Surrogate-model predictions

estimated r2SCAN+rVV10 run on Fddd RuAl2(001) on P212121 BaSiO3(001) finished: work of separation = 1 J/m²
estimated r2SCAN+rVV10 run on Fm-3m Ir(100) on P6/mmm AlB2(10-11) finished: work of separation = 5.1 J/m²
estimated r2SCAN+rVV10 run on C2/m Ni3Sn4(001) on Fm-3m Ir2P(100) finished: work of separation = 4.2 J/m²
estimated r2SCAN+rVV10 run on NiAl(110)/LaOS(201) interface (remark: this method failed a lab check: work of separation) finished: work of separation = 1.5 J/m²
estimated r2SCAN+rVV10 run on InF3(10-14)/Cs2TeCl6(110) interface finished: work of separation = 0.6 J/m²
estimated r2SCAN+rVV10 run on V2AlC(0001)/ZnO(11-20) interface (remark: this method failed a lab check: work of separation) finished: work of separation = 4 J/m²
estimated r2SCAN+rVV10 run on CuAu(001)/Mo2B(101) interface finished: work of separation = 4.4 J/m²
estimated r2SCAN+rVV10 run on Pm(0001)/TiB(210) interface finished: work of separation = 2.8 J/m²